These calculated values have been blurred a little, so none is exact.

For the Nb–vacancy pair moving on the Ta sublattice in cubic Ta (Im-3m, bcc), the approximate r²SCAN activation energy of diffusion is about 3.99 eV.
Note on Ga migration by the vacancy mechanism in Ti (P63/mmc, hcp, on Ti's site, paired with a vacancy of Ti): activation energy of diffusion with approximate r²SCAN is about 3.16 eV.
If you need the activation energy of diffusion for the Cr–vacancy pair moving on the Ta sublattice in cubic Ta (Im-3m, bcc), approximate r²SCAN gives about 3.85 eV.
Within approximate r²SCAN, the activation energy of diffusion for Si migration by the vacancy mechanism in Ir (Fm-3m, fcc, on Ir's site, paired with a vacancy of Ir) comes to about 3.26 eV.
Applied to the Ti–vacancy pair moving on the Ir sublattice in Ir, approximate r²SCAN gives the activation energy of diffusion as about 4.68 eV.
Estimated activation energy of diffusion for Nb migration by the vacancy mechanism in Co (P63/mmc, hcp, on Co's site, paired with a vacancy of Co) (approximate r²SCAN): about 2.6 eV.
Evaluating the activation energy of diffusion for the Pd–vacancy pair moving on the Ru sublattice in Ru with approximate r²SCAN gives about 5.1 eV.
Within approximate r²SCAN, the activation energy of diffusion for the Al–vacancy pair moving on the Ru sublattice in Ru comes to 5.0 eV.
